Calculated results with some random noise added

monoclinic HfO2, nearest-neighbour pair of substitutional Sn on the Hf site and N occupying one O site / approximate HSE06 (remark: some electrons of N_O–Sn_Hf(-3) may be the host's own) / binding energy of the -3 complex -0.79 eV
low quartz (SiO2), nearest-neighbour pair of one Li atom in an interstitial position and a single C atom replacing O / approximate HSE06 (remark: the host may rearrange around Li_i(-1)) / binding energy (positive if they attract) (Fermi level at the conduction band's bottom) 1.04 eV
wurtzite AlN, C substituting for N as a nearest neighbour of a single Be atom replacing Al / approximate HSE06 / binding energy (positive if they attract) (Be_Al(-1) + C_N(0) → Be_Al–C_N(-1)) 0.51 eV
β-Si3N4 (P63/m), aluminum at a silicon site paired with carbon on the nitrogen site / approximate HSE06 / binding energy for E_F pinned at the conduction band's bottom -1.61 eV
zinc-blende AlAs (F-43m), Te_As-V_As complex / approximate HSE06 (remark: Te_As–v_As can rearrange into a lower defect) / binding energy (positive if they attract) (Fermi level at mid-gap) 0.15 eV
InGaZnO4 (P2/m), complex of N in place of one O atom and a F atom at an interstitial site, an ordered alloy / approximate HSE06 (remark: N_O–F_i(0) can rearrange into a lower defect; the host may rearrange around N_O–F_i(0); N_O–F_i can rearrange into a lower defect; F_i can rearrange into a lower defect) / binding energy, neutral complex from neutral partners 1.25 eV
silicon, first-neighbour pair formed by a single N atom replacing Si and substitutional Se on the Si site / approximate HSE06 / defect-pair binding energy for N_Si(0) + Se_Si(+1) → N_Si–Se_Si(+1) 2.59 eV
bromellite (BeO), single Be vacancy as a nearest neighbour of the Li_Be substitutional defect / approximate HSE06 (remark: Li_Be–v_Be can rearrange into a lower defect) / charge-conserving binding energy for Li_Be(-1) + v_Be(-1) → Li_Be–v_Be(-2) -0.08 eV
bixbyite Y2O3, Si_Y-Si_Y complex / approximate HSE06 (remark: the host may rearrange around Si_Y–Si_Y(+4)) / binding energy of the complex formed via Si_Y(+2) + Si_Y(+2) → Si_Y–Si_Y(+4) -0.05 eV
β-Ga2O3, nearest-neighbor pair of the gallium vacancy and nitrogen replacing an oxygen atom / approximate HSE06 (remark: N_O–v_Ga can rearrange into a lower defect; v_Ga(+1) can rearrange into a lower defect; the host may rearrange around v_Ga(+1); v_Ga can rearrange into a lower defect) / fixed-charge binding energy for N_O(+2) + v_Ga(+1) → N_O–v_Ga(+3) 5.79 eV
C-type Sc2O3, complex of one N atom in place of a host O atom and the Mg_Sc substitutional defect at nearest-neighbour separation / approximate HSE06 / pair binding energy for a Fermi level at mid-gap -0.56 eV
bulk hexagonal BN, Al on B's site next to a vacancy of N / approximate HSE06 (remark: Al_B–v_N(-1) has rearranged away from the named sites) / fixed-charge binding energy for Al_B(0) + v_N(-1) → Al_B–v_N(-1) 3.82 eV
HfZrO4 (Pc), single La atom replacing Hf and a vacancy left by a missing O atom on neighbouring sites, an ordered alloy / approximate HSE06 / reaction energy gain for La_Hf(0) + v_O(+2) → La_Hf–v_O(+2) 0.71 eV
wurtzite GaN (P63mc), P_N-V_Ga complex / approximate HSE06 (remark: P_N–v_Ga can rearrange into a lower defect) / pair binding energy at total charge -2 2.22 eV
4H-SiC, As replacing a Si atom paired with Ga at a Si site / approximate HSE06 / binding energy (positive if they attract) (As_Si(+1) + Ga_Si(-1) → As_Si–Ga_Si(0)) 0.58 eV
monoclinic ZrO2, carbon replacing an oxygen atom next to substitutional calcium on the zirconium sublattice / approximate HSE06 (remark: the host may rearrange around C_O–Ca_Zr(+2); the host may rearrange around C_O(+4)) / binding energy (positive if they attract) (C_O(+4) + Ca_Zr(-2) → C_O–Ca_Zr(+2)) 2.23 eV
zinc-blende GaP, first-neighbour pair formed by Te substituting for P and Zn substituting for Ga / approximate HSE06 / binding energy when E_F lies at mid-gap 0.49 eV
rutile SnO2, In replacing a Sn atom beside a Ga atom occupying a Sn site / approximate HSE06 / pair binding energy (Ga_Sn(-1) + In_Sn(-1) → Ga_Sn–In_Sn(-2)) -0.56 eV
diamond-cubic Ge (Fd-3m), nearest-neighbour configuration of one Al atom in place of a host Ge atom and a single N atom replacing Ge / approximate HSE06 / binding energy (positive if they attract) (Al_Ge(-1) + N_Ge(-1) → Al_Ge–N_Ge(-2)) 0.93 eV
tetragonal SrTiO3 (I4/mcm), first-neighbour pair formed by a single Al atom replacing Ti and the O vacancy / approximate HSE06 (remark: sensitive to the host's soft mode; the perfect host can distort, which the reference lacks) / binding energy at E_F = mid-gap 0.15 eV
hexagonal La2O3, extra, interstitial H atom paired with a H atom at an interstitial site / approximate HSE06 / binding energy with pair and constituents neutral 4.4 eV
zinc-blende GaAs, nearest-neighbor pair of a hydrogen atom at an interstitial site and a tin atom occupying a gallium site / approximate HSE06 / energy gain upon Sn_Ga(+1) + H_i(+1) → Sn_Ga–H_i(+2) -0.74 eV
hexagonal GeO2, complex of Al on the Ge site and a H interstitial / approximate HSE06 / fixed-charge binding energy (q = +1) 0.4 eV
HfSiO4 (I41/amd), N_O substitutional defect paired with the Y-on-Hf substitution at nearest-neighbour distance / approximate HSE06 / charge-conserving binding energy for N_O(+1) + Y_Hf(-1) → N_O–Y_Hf(0) 0.54 eV
zinc-blende ZnS, vacancy of Zn next to interstitial H / approximate HSE06 / binding energy (positive if they attract) (between neutral defects) 3.61 eV
fluorite CaF2, V_Ca-F_i pair / approximate HSE06 / complex binding energy for total charge -1 1.25 eV
bulk 2H-WS2, vacancy of S next to a vacancy of W / approximate HSE06 / binding energy of the -2 complex 2.08 eV